Estimates, from a fitted model

ML-estimated linear thermal expansion coefficient [ppm/K]:
NBr3: 36.1
Cr0.22V0.78: 8.3
PAgN2: 6.8
Ba2NbGaO6: 9.6
GeTa3: 6.5
Sn2InSe: 15.4
RbTe8V3: 22.3
O8Se3Zr: 19.4
Al0.66Sc0.34N: 4.6
BGe2Hf6 (P-62m): 8.5
Mn2Sb0.9Bi0.1: 27.2
Al2.01ZrO4.43F1.27H0.73: 7.3
FeO6Os2: 5.1
AgBiO6Zr2: 7.6
Al5Cu6 (C2/c): 16.2
Ni0.8Mg0.2O: 11.3
BaMnO2: 11.9
Sr3N2 (strontium nitride): 15.6
GaNaS2: 16.4
Sm0.56Lu0.44CoS3: 12.2
AlC4GeTi6: 9.2
C4CoSiTi6: 9.6
Ga2K2S2Se4W: 19.2
Rh3Si2: 10.8